compound & theory & remark & electron barrier height [eV] \\
\hline
I41/amd Sn(100) on Pmn21 Te2SO7(010) & ML-r2SCAN+rVV10 with HSE06 band edges & this method failed a lab check & 0.45 \\
LuVO$_4$ (110) with a PtSe$_2$ (0001) overlayer & ML-r2SCAN+rVV10 with HSE06 band edges & this method failed a lab check & 0.63 \\
rhombohedral Al$_2$O$_3$ (0001) with a CuAl$_2$ (211) overlayer & ML-r2SCAN+rVV10 with HSE06 band edges & this method failed a lab check & 3.83 \\
I4/mmm In(001) on I4/mmm RbAgO(110) & ML-r2SCAN+rVV10 with HSE06 band edges & this method failed a lab check & 0.63 \\